Estimated by a model fitted to DFT

According to ML-predicted HSE06, substitutional W on the Ga site directly beside one C atom in an interstitial position in α-GaN (remark: shallow levels aren't counted) has an energy of the +1/0 transition above the valence band top of 2.56 eV. According to estimated HSE06, a single C atom replacing O immediately neighbouring a single N interstitial in rutile SnO2 has a pair binding energy (C_O(+2) + N_i(+1) → C_O–N_i(+3)) of 2.55 eV. According to estimated HSE06, Sn in place of one In atom next to Zn on the In site in CuAu-I ordered InGaAs2 (space group P-4m2) (an ordered alloy) has a charge-neutral pair binding energy of 0.88 eV. According to ML-HSE06, a nearest-neighbor pair of Sb at a Ti site and Hf at a Ti site in anatase TiO2 has an energy gain upon Hf_Ti(0) + Sb_Ti(+1) → Hf_Ti–Sb_Ti(+1) of -0.04 eV. At the ML-estimated HSE06 level, Y at a site normally held by Hf adjacent to a vacant Hf site in polar orthorhombic HfO2 shows a reaction energy gain for Y_Hf(-1) + v_Hf(-2) → Y_Hf–v_Hf(-3) of -0.05 eV. At the ML-r2SCAN level, titanium migration by the vacancy mechanism in BAs (space group F-43m) (zinc-blende, on B's site, paired with a vacancy of B, charge -1) shows a diffusion barrier of 3.63 eV. According to surrogate HSE06, the Ba_Cu-C_i complex in cuprite Cu2O (remark: shallow levels aren't counted) has a 0/-1 thermodynamic level (from VBM) of 1.27 eV. According to surrogate HSE06, Hf on B's site next to interstitial Cu in bulk hexagonal BN (remark: shallow levels aren't counted) has a +3/+2 thermodynamic level below the CBM of 5.5 eV. At the ML-predicted HSE06 level, the nearest-neighbour pair of the O-on-P substitution and an extra Mn atom between lattice sites in zinc-blende InP (space group F-43m) shows a binding energy of the complex formed via O_P(0) + Mn_i(0) → O_P–Mn_i(0) of 0.75 eV. At the ML-estimated HSE06 level, Ga on Ge's site next to interstitial C in diamond-cubic Ge shows a reaction energy gain for Ga_Ge(-1) + C_i(+1) + h⁺ → Ga_Ge–C_i(+1) of 0.81 eV. According to ML-estimated HSE06, an extra K atom between lattice sites in the first coordination shell of the Ge-on-Ga substitution in β-Ga2O3 has a binding energy (positive if they attract) (Ge_Ga(+1) + K_i(+1) → Ge_Ga–K_i(+2)) of -0.36 eV. According to ML-predicted HSE06, a single Zr atom replacing Si adjacent to interstitial Na in β-Si3N4 has a binding energy with pair and constituents neutral of 1.77 eV. According to ML-predicted HSE06, Mn on the Mo sublattice and Se on the S sublattice on neighbouring sites in bulk 2H-MoS2 (remark: shallow levels aren't counted) has a ε(0/-1) − E_V of 0.88 eV. At the ML-HSE06 level, Si on Ga's site next to interstitial Li in zinc-blende GaAs shows a charge-conserving binding energy for Si_Ga(+1) + Li_i(+1) → Si_Ga–Li_i(+2) of -0.38 eV. According to ML-HSE06, W interstitial carrying total charge +2 in 3C-SiC has a hopping barrier for long-range diffusion of 2.26 eV. At the ML-HSE06 level, the nearest-neighbour configuration of H at an interstitial site and one H atom in place of a host Si atom in zinc-blende SiGe (space group F-43m) (an ordered alloy) (remark: shallow levels aren't counted) shows a thermodynamic -1/-2 level above the valence band of 0.53 eV.